Calculated results with some random noise added

approximate HSE06 run on monoclinic HfO2, calcium–carbon defect pair (Ca(Hf)–C(O)) (remark: the host may rearrange around C_O–Ca_Hf(+1)) finished: (+1/0) CTL above the VBM = 3.56 eV